A fitted model's guesses for possibly hypothetical materials (not first-principles results)

## As12CaO19 in P63mc
ML-DFT (r2SCAN) results
effective mass of holes: 6.2 m₀

## Ag3O3Sc in P21/m
ML-DFT (r2SCAN) results
effective mass of holes: 1.55 m₀